Estimates, from a fitted model

<!-- Cs3SeBr0.73I0.27 ML-estimated band gap: 3.48 electron-volts -->

<!-- Zn0.6Cd0.4O ML-estimated band gap: 3.10 electron-volts -->

<!-- OsAsSe ML-estimated band gap: 0.96 electron-volts -->

<!-- Bi0.9Ru1.1ScO4Cl ML-estimated band gap: 1.14 electron-volts -->

<!-- Bi2Sn0.01Zr1.99O7 (Fm-3m) ML-estimated band gap: 2.60 electron-volts -->

<!-- MgGa0.5In1.5Se4 ML-estimated band gap: 1.89 electron-volts -->

<!-- In1.8Cu0.2Se2.01 ML-estimated band gap: 0.20 electron-volts -->

<!-- K2Sn(AgO2)2 (P-1) ML-estimated band gap: 2.47 electron-volts -->